# Values estimated by a neural network

crystal & theory & Gibbs energy of GB segregation [eV] \\
\hline
Y-doped Ir at 650 K & ML-r²SCAN & -1.47 \\
Zr-doped Pt at 650 K & ML-r²SCAN & -0.17 \\
Y-doped Cu at 650 K & ML-r²SCAN & -1.43 \\
Pd in W at 650 K & ML-r²SCAN & -1.50 \\
Mg-doped Ag at 600 K & ML-r²SCAN & -0.14 \\
Ru-doped Al at 500 K & ML-r²SCAN & -0.48 \\
Zr impurity in HCP Co at T = 600 K & ML-r²SCAN & -0.90 \\
C-doped Al at 900 K & ML-r²SCAN & -0.45 \\
Nb-doped W at 750 K & ML-r²SCAN & -0.31 \\
Au-doped Cu at 500 K & ML-r²SCAN & -0.33 \\
O-doped Ni at 500 K & ML-r²SCAN & -1.32 \\
O-doped Cu at 500 K & ML-r²SCAN & -0.87 \\